{"compound": "Ge0.46As0.35Sn0.19 glass", "method": "ML-r²SCAN", "remark": "a learned potential made the glass", "ε(0)": 27.9}
{"compound": "NdInO3 (neodymium indate)", "space_group": "P63cm, hexagonal", "system": "V_Nd", "method": "ML-HSE06", "remark": "further charges may be stable; 4f levels left out", "donor level (+/0) above Ev [eV]": 1.23}
{"compound": "(001)-oriented TlSrB5O10 surface", "space_group": "P21/c, monoclinic", "method": "ML-r²SCAN", "ionization energy [eV]": 6.48}
{"compound": "Ba2Ca4O5", "space_group": "P4/mmm, tetragonal", "method": "ML-r²SCAN", "ΔEf [eV per atom]": -2.74}
{"compound": "NiSb2O6 (nickel antimonate)", "space_group": "P-31m, trigonal", "system": "(10-12)-oriented surface", "method": "an ML model of the study of adsorption in HSE06 (starting from r²SCAN's structures)", "DFT-HSE06 adsorption energy of atomic nitrogen [eV]": 2.73}
{"compound": "interface of In0.125Al0.1875Ga0.6875As with InxAl1−xAs (x = 0.75) on a (110) InP substrate", "method": "ML-HSE06 + SOC", "remark": "this method failed a lab check", "Ec(In0.75Al0.25As) - Ec(In0.125Al0.1875Ga0.6875As) [eV]": 0.06}
{"compound": "Co2Si/Si(111) Schottky junction, with segregated Mg", "method": "ML-r²SCAN", "specific interface energy γi [J m⁻²]": 0.31}
{"compound": "Ba2TeCl2", "space_group": "P-3m1, trigonal", "method": "ML-r²SCAN+rVV10", "bulk modulus K [GPa]": 32.9}
{"compound": "O14H12N2S4", "space_group": "P21/c, monoclinic", "method": "ML-HSE06", "predicted bandgap energy [eV]": 7.82}
{"compound": "Ga impurity in W at T = 600 K", "method": "ML-r²SCAN", "grain boundary segregation free energy [eV]": -1.00}
{"compound": "Mg25Zn6Ag3Ir3Pt15", "space_group": "I-42m", "method": "ML-r²SCAN", "bulk modulus K [GPa]": 113}
{"compound": "ZrPtB", "space_group": "P212121, orthorhombic", "method": "ML-r²SCAN", "bulk modulus K [GPa]": 218}